compound & space group & system & functional & remark & result \\
\hline
ordered Mg$_{0.5}$Zn$_{0.5}$O & P3m1 & substitutional Li on the Zn site (Li$_\text{Zn}$), in the growth that favours it most & ML-r2SCAN with HSE06 band edges & further charges may be stable & charge-state +1 formation energy (E$_{F}$ at the VB maximum) 1.72 eV \\
MgNiMnO$_{4}$ & C2/c & - & ML-r2SCAN+U & - & average volume per atom 10.14 Å3/atom \\
junction between In$_{0.3125}$Al$_{0.6875}$As and AlAs$_{0.125}$Sb$_{0.875}$, strained to AlAs$_{0.625}$Sb$_{0.375}$ (001) & - & - & ML-HSE06+SOC & - & predicted band gap E$_{g}$ of AlAs$_{0.125}$Sb$_{0.875}$ 1.13 eV \\
Cu$_{5}$Ca$_{3}$Sn$_{3}$Ti$_{5}$O$_{24}$ & P1 & - & ML-r2SCAN+U & - & energy separation to the next valence band of the same spin 0.026 eV \\
CaY$_{3}$Al$_{2}$Co$_{6}$Ni$_{3}$ & Pmm2 & - & ML-r2SCAN & - & 11 component of the elastic stiffness tensor in Voigt notation 161 GPa \\
CoAlPdTl & Pc & - & ML-r2SCAN & - & DOS at E$_{F}$ 0.309 per eV per atom \\
Hf$_{3}$Zn & P4/mmm & - & ML-r2SCAN & - & (ρλ)_max (worst transport axis) 20.4 ×10⁻¹⁶ Ω m² \\
Sn(AsF$_{6}$)F & P$\bar{1}$ & - & ML-r2SCAN+SOC & - & conduction-band spin-splitting coefficient α 0.0000 eV Å \\
Ba$_{7}$La$_{5}$ & Cmmm & - & ML-r2SCAN & - & light transmittance τ$_{v}$ of a 10 nm layer 35.8 % \\
SrAl & Pm-3m & - & ML-PBEsol & - & net spin moment 0.000 μ_B/atom \\
ordered CdTe$_{0.5}$S$_{0.5}$ & P$\bar{4}$m2 & - & ML-r2SCAN+rVV10 and r2SCAN & - & energy-harvesting figure of merit FOM_max 0.49 GPa \\
Mg5Mn2Ir2Rh6 & I4/mmm & - & ML-r2SCAN & - & Fermi velocity v$_{F}$ (rms) 3.73 ×10⁵ m/s \\